These calculated values have been blurred a little, so none is exact.

Approximate HSE06 | interstitial H paired with a N vacancy in β-silicon nitride (P63/m) (remark: the host may rearrange around v_N–H_i(0)) | binding energy of the complex for neutral defects (> 0 is attractive) | about 3.7 eV
Modelling Na incorporated on the Sr sublattice paired with Al incorporated on the Ti sublattice in antiferrodistortive STO (remark: sensitive to the host's soft mode; the perfect host can distort, which the reference lacks; the host may rearrange around Al_Ti–Na_Sr(0)) with approximate HSE06, one finds that the binding energy of the complex for neutral defects (> 0 is attractive) is 0.31 eV.
With approximate HSE06, the binding energy of the complex for neutral defects (> 0 is attractive) for Zn incorporated on the Al sublattice paired with Ca incorporated on the Al sublattice in AlN (aluminum nitride) is about 0.6 eV.
The approximate HSE06 result for the binding energy of the complex for neutral defects (> 0 is attractive) of Al on Zn's site next to Al on Zn's site in zinc-blende ZnS (F-43m) is 0.3 eV.
Entry for Hf incorporated on the Al sublattice paired with Hf incorporated on the Al sublattice in alpha-aluminum oxide: approximate HSE06 binding energy of the complex for neutral defects (> 0 is attractive) = 1.63 eV.
Going by approximate HSE06, the binding energy of the complex for neutral defects (> 0 is attractive) for Zr incorporated on the Al sublattice paired with Sc incorporated on the Al sublattice in AlN (aluminum nitride) should be -0.4 eV.
The approximate HSE06 prediction for the binding energy of the complex for neutral defects (> 0 is attractive) of a substitutional C atom paired with a substitutional Bi atom in Si (silicon) is about 0.44 eV.
[approximate HSE06] The binding energy of the complex for neutral defects (> 0 is attractive) for a Ge vacancy paired with Sb incorporated on the Si sublattice in zinc-blende Si0.5Ge0.5 (alloy in an ordered configuration) (remark: Sb_Si–v_Ge(0) can rearrange into a lower defect; Sb_Si–v_Ge can rearrange into a lower defect; v_Ge(0) can rearrange into a lower defect) is about 2.02 eV.
Property: binding energy of the complex for neutral defects (> 0 is attractive); system: N on O's site next to S on O's site in β-Ga2O3 (C2/m); approximate HSE06 value: about 0.24 eV.
Within approximate HSE06, the binding energy of the complex for neutral defects (> 0 is attractive) for a substitutional Se atom paired with a substitutional Sb atom in Si (silicon) comes to 0.73 eV.
For a system consisting of Mg on Zn's site next to Sn on Zn's site in wurtzite ZnO (P63mc), the approximate HSE06 binding energy of the complex for neutral defects (> 0 is attractive) is about 0.65 eV.
For Cd on Ga's site next to Ge on Ga's site in wurtzite GaN (P63mc), the binding energy of the complex for neutral defects (> 0 is attractive) expected from approximate HSE06 is 2.72 eV.
Property: binding energy of the complex for neutral defects (> 0 is attractive); system: Mg incorporated on the Hf sublattice paired with Mg incorporated on the Hf sublattice in ordered Hf0.5Zr0.5O2 (Pc, alloy in an ordered configuration) (remark: the host may rearrange around Mg_Hf–Mg_Hf(0); the host may rearrange around Mg_Hf(0)); approximate HSE06 value: about 2.0 eV.
We report the approximate HSE06 binding energy of the complex for neutral defects (> 0 is attractive) for a N self-interstitial paired with Zr incorporated on the Al sublattice in AlN (aluminum nitride) as about 3.33 eV.
The short answer is that the approximate HSE06 binding energy of the complex for neutral defects (> 0 is attractive) for Cl on Te's site next to Cl on Te's site in ZnTe (F-43m) (remark: the host may rearrange around Cl_Te–Cl_Te(0)) is about 1.69 eV.
